amorphous HfO₂-MgO-BaO (23 mol% MgO and 6 mol% BaO, balance HfO₂); ML-r²SCAN+rVV10 (remark: a learned potential made the glass); mass density ρ_m 8.1 g cm⁻³
Ti₃C₂Cl₂/1L-MoSe₂ contact; ML-r²SCAN+rVV10 with HSE06 band edges (remark: this method failed a lab check); n-type barrier height 0.8 eV
FeAgGa₄ (Immm, no. 71); ML-r2SCAN; plasma energy 3.1 eV
amorphous Zr₅₇N₃₃Ir₁₀; ML-r2SCAN (remark: a learned potential made the glass; the modulus is about 15% above a fully relaxed glass's); elastic modulus (E) 154 GPa
PbSnO₃/Sr₀.₅Pb₀.₅TiO₃, strained to KTa₀.₂₅Nb₀.₇₅O₃ (001); an ML model of a dielectric-dependent hybrid + spin-orbit coupling (remark: this method failed a lab check); conduction band offset (second layer relative to the first layer) -0.1 eV
La0.5Bi0.5LuO3/La0.5Y0.5LuO3 on PbTiO3(001); an ML model of a dielectric-dependent hybrid + spin-orbit coupling (remark: this method failed a lab check); conduction band offset (second layer relative to the first layer) 2.2 eV
Mg₆TiO₈ (Fm3̄m, no. 225), Va_O⁰, O-rich growth conditions; ML-r2SCAN; defect formation enthalpy ΔH_f 7.0 eV
HgBe2SeS2 (Cmc21), (310) surface; ML-r²SCAN+rVV10; surface energy per unit area 0.5 J/m²
full-Heusler Co₂MnGe(111) on monoclinic SrNb₂O₆(101); ML-r²SCAN+rVV10 with HSE06 band edges (remark: this method failed a lab check); n-type barrier height 0.4 eV
cubic V₃Sb(111) on rhombohedral AlF₃(0001); ML-r²SCAN+rVV10 with HSE06 band edges (remark: this method failed a lab check); n-type barrier height 3.0 eV
Si₅Au₅C₂N₃O₅ (Amm2, no. 38); ML-r2SCAN; electronic contribution to the dielectric constant from r2SCAN 5.0
N-terminated diamond(100)/Mg interface; ML-r2SCAN; interface energy E_int 1.7 J/m²
Ba₂Fe₂SiO₇ (Cmm2, no. 35); ML-r²SCAN+U; bulk elastic modulus 90 GPa
CoSc2HfO6 (Ibca); ML-r²SCAN+U; effective mass of electrons 6 m_e
KSbO₂ (Pbcm, no. 57); ML-r2SCAN; average lattice thermal conductivity κ_L at 300 K without isotope scattering (Boltzmann transport equation, r2SCAN) 2.3 W/(m·K)
Re(0001)/1L-HfSe₂ contact; ML-r²SCAN+rVV10 with HSE06 band edges (remark: this method failed a lab check); n-type barrier height 0.2 eV